Estimates, from a fitted model

For each compound: ML-estimated heat of formation [eV/atom]; ML-estimated bulk modulus [gigapascals]
LuOF = -4.18 147
OsTm = -0.34 157
Cu₂Cd = -0.03 107
MoNa₃N₃ = -0.47 49.5
Ni₁₃Lu = -0.15 178
Fe₅Br₉ = -0.82 20.7
C₂KMoN₆Na₃ = -0.43 38.5
HReO₄ = -1.43 18.9
CaNaN = -0.53 66
Na₆KB₂H₁₃ = -0.32 19.6
HClO₃ = -0.28 13.1
rhombohedral CuF₃ (R3̄) = -1.58 29.3
Sc₆GeP₃Se₃S₄ = -1.63 73
SiRu3 (Pm-3n) = -0.25 277
NGe = -0.18 84
VMg₂HS₅ = -1.07 38.0